# ML estimates for possibly hypothetical materials (not calculations)

Calculations on Mg3VO4 in P2/c, monoclinic with ML-r2SCAN+U yield a mean sound speed of 6.14 km/s.
Calculations on Ta2Cr3In3Fe3Co in P-3 with ML-r2SCAN meta-GGA yield a mean sound speed of 2.78 km/s.
Calculations on GeCoIrZn in F-43m, cubic with ML-r2SCAN meta-GGA yield a mean sound speed of 2.47 km/s.
With ML-r2SCAN meta-GGA, we obtain for Sr2Ag3Cu in R-3m a mean sound speed of 1.85 km/s.
Calculations on BiMg2PO6 in Pnma, orthorhombic with ML-r2SCAN meta-GGA yield a mean sound speed of 3.59 km/s.
With ML-r2SCAN meta-GGA, we obtain for MgAlZn2Ag4 in R3m, rhombohedral a mean sound speed of 2.05 km/s.
Calculations on ZnGa2Se2S2 in P-42m, tetragonal with ML-r2SCAN+rVV10 yield a mean sound speed of 2.88 km/s.
With ML-r2SCAN meta-GGA, we obtain for RaB12H12 in P31c, trigonal a mean sound speed of 2.18 km/s.
Calculations on Ba2VAs3 in Cmcm, orthorhombic with ML-r2SCAN+rVV10 yield a mean sound speed of 2.34 km/s.
With ML-r2SCAN meta-GGA, we obtain for Y6Sc3Ag3Ir in P-62m, hexagonal a mean sound speed of 2.07 km/s.
Calculations on Sc6Mg2Co in Amm2, orthorhombic with ML-r2SCAN meta-GGA yield a mean sound speed of 3.25 km/s.
With ML-r2SCAN meta-GGA, we obtain for Rb2PbSi3O9 in P63/m a mean sound speed of 3.25 km/s.
With ML-r2SCAN meta-GGA, we obtain for SrCa2Mg in P4mm, tetragonal a mean sound speed of 2.55 km/s.
With ML-r2SCAN meta-GGA, we obtain for Sr2Ru5Ga9 in I4/mmm, tetragonal a mean sound speed of 3.36 km/s.
Calculations on Hf3Be in Cmcm, orthorhombic with ML-r2SCAN meta-GGA yield a mean sound speed of 2.39 km/s.
Calculations on Ba8ZnSn2 in C2/m, monoclinic with ML-r2SCAN meta-GGA yield a mean sound speed of 1.60 km/s.